tetragonal GeSe (germanium monoselenide) in P4₂/mnm was studied in ML-r²SCAN with spin–orbit coupling, where its valence spin splitting equals 0.00 meV.